ML estimates for real and hypothetical materials:

1. C12H28N6NiO6 in P-1: ML-r2SCAN+rVV10 shifted to the HSE06 gap estimated blueshift of the absorption onset from the bandgap 0.56 eV
2. C₁₃H₁₄CuAs₄O₂S in P1̄: ML-r2SCAN+rVV10 shifted to the HSE06 gap estimated blueshift of the absorption onset from the bandgap 0.13 eV